Properties predicted by machine learning

With ML-r2SCAN+rVV10, we obtain for C8H14Cl2N10 (P-1) an enthalpy of formation of -0.14 eV atom⁻¹. With an ML model of the study of adsorption in HSE06+D4 (starting from r2SCAN's structures), we obtain for a (111) slab of MnAl6 (Amm2) a H* adsorption energy ΔE_ads (hybrid DFT, HSE06+D4) of -0.49 eV. With ML-HSE06 + SOC, we obtain for Hg0.125Zn0.875S0.25Te0.75/In0.625Al0.125Ga0.25As on In0.75Al0.25As(001) (remark: this method failed a lab check) a valence band offset (Hg0.125Zn0.875S0.25Te0.75 relative to In0.625Al0.125Ga0.25As) of -0.08 eV. With ML-hybrid DFT (HSE06), we obtain for NaZnPbTaO6 (F-43m) an estimated bandgap of 2.87 eV. With ML-DFT (r2SCAN), we obtain for Ca2BN3 (C2/m) a r2SCAN high-frequency relative permittivity of 4.52. With ML-DFT (r2SCAN), we obtain for CoIr3Ge4 (Pm) a bulk elastic modulus of 175 GPa. With ML-DFT (r2SCAN), we obtain for AlGe4 (Pmm2) an estimated bandgap of 0.00 eV. Calculations on Pb26BeS27 (Imm2) with ML-r2SCAN and r2SCAN+rVV10 yield a high-frequency relative permittivity of 12.4. Calculations on Y6GdSb3Te2 (C2/m) with ML-r2SCAN+rVV10 yield a bulk elastic modulus of 65 GPa. Calculations on C on the Se site (CSe) in Ho(SeO3)F (P21/c) (in the growth environment that most promotes this defect) with ML-r2SCAN with HSE06 band edges (remark: further charges may be stable) yield a formation energy (E_F = E_g/2) of 2.85 eV. Calculations on a (010) slab of Ag2HgPbS4 (Pc) with an ML model of the study of adsorption in HSE06+D4 (starting from r2SCAN's structures) yield a F* adsorption energy ΔE_ads (hybrid DFT, HSE06+D4) of 1.01 eV. Calculations on Li in an interstitial position (Li_i) in ordered W0.5Mo0.5O3 (Amm2) with ML-r2SCAN with HSE06 band edges (remark: further charges may be stable) yield a charge-state transition level (0/+) referenced to the VBM of 2.69 eV.